Estimates for ideal, clean interfaces

trigonal SrMg2Sb2(0001) covered by cubic ScPd3(100) by ML-estimated r2SCAN+rVV10 (remark: this method failed a lab check: work of separation) → work of separation (WoS) 2 J/m2
orthorhombic LaAsTe(100) covered by hexagonal Ru(10-10) by ML-estimated r2SCAN+rVV10 (remark: this method failed a lab check: work of separation) → work of separation (WoS) 2.4 J/m2
tetragonal Nb5Te4(110) covered by C15 NdMg2(110) by ML-estimated r2SCAN+rVV10 → work of separation (WoS) 1.4 J/m2
Hf(0001)/C-terminated W2C(110) (ζ-Fe2N structure) stack by ML-estimated r2SCAN+rVV10 (remark: this method has passed no lab check, and failed one on pairs that react) → interfacial cleavage energy 4.8 J/m2
Be(0001)/LaOCl(001) (matlockite structure) stack by ML-estimated r2SCAN+rVV10 (remark: this method failed a lab check: a work of adhesion's change between two substrates) → interfacial cleavage energy 0.3 J/m2
cubic ZrN(100) covered by rhombohedral As(0001) by ML-estimated r2SCAN+rVV10 → work of separation (WoS) 1.2 J/m2
rhombohedral MgPSe3(0001) covered by trigonal Ge2As2Te5(0001) by ML-estimated r2SCAN+rVV10 → work of separation (WoS) 0.2 J/m2
tetragonal Ir3Si(001) covered by B2 VTc(100) by ML-estimated r2SCAN+rVV10 → work of separation (WoS) 6.1 J/m2
P63/mmc LaSeF(10-10) on Pm-3m KZnF3(110) by ML-estimated r2SCAN+rVV10 → work of separation (WoS) 0.5 J/m2
Al(111) on PtSi(210) (MnP structure) by ML-estimated r2SCAN+rVV10 (remark: this method has passed no lab check, and failed one on pairs that react) → interfacial cleavage energy 2.3 J/m2
Ibam Ti6Ge5(110) on Pm-3m YAg(110) by ML-estimated r2SCAN+rVV10 → work of separation (WoS) 2.5 J/m2
CuPd(110) on Si3N4(0001) (α-silicon nitride structure) by ML-estimated r2SCAN+rVV10 (remark: this method failed its lab check) → interfacial cleavage energy 1.7 J/m2
trigonal Ti3O(0001) covered by hcp Os(0001) by ML-estimated r2SCAN+rVV10 → work of separation (WoS) 6.3 J/m2
Pnma Ir2Si(001) on Pna21 ZnSiN2(100) by ML-estimated r2SCAN+rVV10 (remark: this method failed a lab check: work of separation) → work of separation (WoS) 2.3 J/m2
cubic CdF2(110) covered by trigonal SrSb2O6(11-20) by ML-estimated r2SCAN+rVV10 → work of separation (WoS) 1.4 J/m2
hexagonal La10Si8O3(10-10) covered by tetragonal TiAl3(101) by ML-estimated r2SCAN+rVV10 → work of separation (WoS) 2.2 J/m2
cubic Y2Ti2O7(100) covered by cubic K2SnCl6(100) by ML-estimated r2SCAN+rVV10 → work of separation (WoS) 0.9 J/m2
cementite-type Cr3C(010) covered by bcc Ra(110) by ML-estimated r2SCAN+rVV10 → work of separation (WoS) 1.7 J/m2
cubic Cs2TeCl6(111) covered by hexagonal TaSi2(0001) by ML-estimated r2SCAN+rVV10 (remark: this method failed a lab check: work of separation) → work of separation (WoS) 0.7 J/m2
β-Lu2Si2O7(010) covered by rock-salt ThSe(100) by ML-estimated r2SCAN+rVV10 (remark: this method failed a lab check: work of separation) → work of separation (WoS) 1.4 J/m2
Pnnm CaCl2(010) on P4mm BaTiO3(100) by ML-estimated r2SCAN+rVV10 → work of separation (WoS) 1.1 J/m2
Fm-3m Cu(111) on P3121 BaZnO2(10-10) by ML-estimated r2SCAN+rVV10 (remark: this method failed a lab check: work of separation) → work of separation (WoS) 1.3 J/m2
AgMg(110)/Si3N4(10−10) (β-silicon nitride structure) stack by ML-estimated r2SCAN+rVV10 (remark: this method failed its lab check) → interfacial cleavage energy 1.7 J/m2
C2/m Al2O3(100) on I4/mcm AgAuF4(100) by ML-estimated r2SCAN+rVV10 → work of separation (WoS) 0.6 J/m2
Pb(111)/CdF2(111) (fluorite structure) stack by ML-estimated r2SCAN+rVV10 (remark: this method failed a lab check: a work of adhesion's change between two substrates) → interfacial cleavage energy 0.6 J/m2
stannite Ag2ZnSnS4(001) covered by orthorhombic Cr3C2(001) by ML-estimated r2SCAN+rVV10 (remark: this method failed a lab check: work of separation) → work of separation (WoS) 2.7 J/m2
orthorhombic Cu3Ge(001) covered by tetragonal PdHg(110) by ML-estimated r2SCAN+rVV10 → work of separation (WoS) 2 J/m2
marcasite-type OsSb2(110) covered by cubic ScSb(100) by ML-estimated r2SCAN+rVV10 (remark: this method failed a lab check: work of separation) → work of separation (WoS) 0.8 J/m2
orthorhombic Pd2B(010) covered by orthorhombic NiGe(101) by ML-estimated r2SCAN+rVV10 → work of separation (WoS) 2.9 J/m2
tetragonal ZnF2(100) covered by rhombohedral Bi(01-12) by ML-estimated r2SCAN+rVV10 (remark: this method failed a lab check: work of separation) → work of separation (WoS) 0.3 J/m2
Al(111) on NbB(010) (CrB structure) by ML-estimated r2SCAN+rVV10 (remark: this method has passed no lab check, and failed one on pairs that react) → interfacial cleavage energy 3.5 J/m2
orthorhombic ScGe(001) covered by fcc Au(110) by ML-estimated r2SCAN+rVV10 → work of separation (WoS) 2.5 J/m2